Approximate values: calculated results with some random noise added.

Within the approximate HSE06 hybrid DFT approximation, the metastable charge-state transition level (-1/0) under the CBM for a silicon–carbon defect pair (SiB–CN) in h-BN takes the value 0.91 eV.
The approximate HSE06 hybrid DFT functional places the metastable charge-state transition level (-2/-1) under the CBM for Sr on Hf's site next to Ti on Hf's site in HfO2 (Pca21) at about 4.9 eV.
The charge-state transition level (-2/0) referenced to the VBM obtained with approximate r2SCAN meta-GGA for a nitrogen–fluorine defect pair (NO–FO) in zircon-type ZrSiO4 (remark: the host may rearrange around F_O–N_O(-2)) is about 4.81 eV.
With approximate r2SCAN+rVV10 with HSE06 band edges, the hole Schottky barrier for ML HfSe2 on a Sn (100) electrode (remark: this method failed a lab check: a barrier's change between two contacts, against spectra) is about 0.5 eV.
Approximate r2SCAN meta-GGA | I-doped Ag at 850 K | Gibbs energy of GB segregation | about -0.55 eV
Going by approximate HSE06 hybrid DFT, the charge-state transition level (+1/+2) under the CBM for a vacancy–zirconium defect pair (VN–ZrAl) in aluminum nitride (AlN) should be 2.69 eV.
Approximate r2SCAN meta-GGA puts the complex binding energy for (Si_C-V_C)^0 from Si_C^0 + V_C^0 (positive means attraction) for a silicon-vacancy complex (VC–SiC) in cubic C (Fd-3m) at about 5.14 eV.
For the lowest energy found at a separation of 4.81 Å relative to the nearest-neighbor pair (charge state +1) of La on Zr's site next to a vacancy of O in monoclinic ZrO2 (P21/c), approximate r2SCAN meta-GGA yields 0.85 eV.
The value we adopt for the approximate r2SCAN meta-GGA GB segregation energy E_seg per defect of a Σ27(115) grain boundary in Cu with C in hole 1 and S for its roomy atom and its tight atom taken out is -0.56 eV.
